ML estimates for materials that may not exist:

ML-HSE06 run on Cu2CdGeTe2Se2 (space group Fmm2), Er on Cd's site (remark: further charges may be stable; 4f levels left out) finished: transition level above valence band (+1/0) = 0.6 eV
ML-r²SCAN+rVV10 with HSE06 band edges run on ordered W0.5Mo0.5Se2 (space group Cmm2), H_i center (remark: further charges may be stable) finished: transition level above valence band (+1/0) = 1.1 eV
ML-r²SCAN with HSE06 band edges run on Zr3WN6 (space group I213), N on Zr's site (remark: further charges may be stable) finished: transition level above valence band (+1/0) = 1.1 eV
ML-HSE06 run on AuO3Se (space group P-1), Cl_O center (remark: further charges may be stable) finished: transition level above valence band (+1/0) = 1.3 eV
ML-HSE06 run on FPSrZn (space group P4/nmm), La_Sr center (remark: further charges may be stable) finished: transition level above valence band (+1/0) = 1.7 eV
ML-DD-RSH-CAM run on Ba4MgN6Si2 (space group Fddd), Sc_Ba center (remark: further charges may be stable) finished: transition level above valence band (+1/0) = 2.8 eV
ML-r²SCAN+rVV10 with HSE06 band edges run on BiSiTe3 (space group R-3), F_Te center (remark: further charges may be stable) finished: transition level above valence band (+1/0) = 0.8 eV
ML-r²SCAN with HSE06 band edges run on Mg3O6Te (space group R-3), Ag_Mg center (remark: further charges may be stable) finished: transition level above valence band (+1/0) = 1.3 eV
ML-HSE06 run on ordered LiMg0.5Hg0.5P (space group I-42d), Vac_P center (remark: further charges may be stable) finished: transition level above valence band (+1/0) = 1.2 eV
ML-HSE06 run on SSeSi (space group C2/m), H_Se center (remark: further charges may be stable) finished: transition level above valence band (+1/0) = 1.5 eV
ML-HSE06 run on SrHfO3 (space group Pnma), N on O's site (remark: further charges may be stable) finished: transition level above valence band (+1/0) = 1.8 eV
ML-r²SCAN with HSE06 band edges run on ordered Ba0.2Ca0.8O (space group Cmcm), Cl_O center (remark: further charges may be stable) finished: transition level above valence band (+1/0) = 4.4 eV
ML-HSE06 run on strontium tin oxide SrSnO3 (space group I4/mcm), Cl_O center (remark: further charges may be stable) finished: transition level above valence band (+1/0) = 3.5 eV
ML-HSE06 run on mercury beryllium selenide HgBeSe2 (space group Pna21), La_Hg center (remark: further charges may be stable) finished: transition level above valence band (+1/0) = 1.9 eV
ML-HSE06 run on BaO7Te2Zn (space group Ama2), F_O center (remark: further charges may be stable) finished: transition level above valence band (+1/0) = 2.6 eV
ML-DD-RSH-CAM run on B5Be2GeLaO13 (space group Cm), C_O center (remark: further charges may be stable) finished: transition level above valence band (+1/0) = 4.1 eV
ML-HSE06 run on AsB (space group P63mc), B_i center (remark: further charges may be stable) finished: transition level above valence band (+1/0) = 0.5 eV
ML-DD-RSH-CAM run on marcasite-type OsTe2, F_Te center (remark: further charges may be stable) finished: transition level above valence band (+1/0) = 0.2 eV
ML-r²SCAN with HSE06 band edges run on Rb-K-Bi compound Rb2KBi (space group P63/mmc), Se_Bi center (remark: further charges may be stable) finished: transition level above valence band (+1/0) = 0.4 eV
ML-r²SCAN with HSE06 band edges run on GeO5Sr3 (space group P4/ncc), Eu_Sr center (remark: further charges may be stable) finished: transition level above valence band (+1/0) = 2.6 eV
ML-r²SCAN with HSE06 band edges run on Ga2GeS (space group I-42d), Ge_i center (remark: further charges may be stable) finished: transition level above valence band (+1/0) = 0.9 eV
ML-DD-RSH-CAM run on P2SeTe2 (space group R-3m), Vac_Se center (remark: further charges may be stable) finished: transition level above valence band (+1/0) = 0.4 eV
ML-HSE06 run on NdPS (space group Pnma), Cu_i center (remark: further charges may be stable; 4f levels left out) finished: transition level above valence band (+1/0) = 0.8 eV
ML-DD-RSH-CAM run on gadolinium oxide Gd2O3 (space group Pbcn), Cl_O center (remark: further charges may be stable) finished: transition level above valence band (+1/0) = 5.9 eV
ML-r²SCAN with HSE06 band edges run on ordered Hg0.2Cd0.8S (space group I-4m2), Hg_i center (remark: further charges may be stable) finished: transition level above valence band (+1/0) = 1.6 eV
ML-HSE06 run on calcium magnesium telluride CaMgTe2 (space group R-3m), O_Te center (remark: further charges may be stable) finished: transition level above valence band (+1/0) = 0.0 eV
ML-r²SCAN with HSE06 band edges run on ordered Rb0.25Na1.75O (space group Pn-3m), Li_i center (remark: further charges may be stable) finished: transition level above valence band (+1/0) = 3.3 eV
ML-r²SCAN with HSE06 band edges run on lutetium titanium oxide Lu2Ti4O11 (space group C2/c), H_i center (remark: further charges may be stable) finished: transition level above valence band (+1/0) = 4.0 eV
ML-HSE06 run on PbNaB5O9 (space group #14), thulium atom occupying a lead lattice site (remark: further charges may be stable; 4f levels left out) finished: transition level above valence band (+1/0) = 4.6 eV
ML-r²SCAN with HSE06 band edges run on chalcopyrite BCuS2, Fe_Cu center (remark: further charges may be stable) finished: transition level above valence band (+1/0) = 1.4 eV
ML-HSE06 run on La2O12Si3Te (space group Pmna), Vac_La center (remark: further charges may be stable) finished: transition level above valence band (+1/0) = 1.1 eV
ML-HSE06 run on calcium tin fluoride CaSnF6 (space group Fm-3m), Sb_Sn center (remark: further charges may be stable) finished: transition level above valence band (+1/0) = 5.7 eV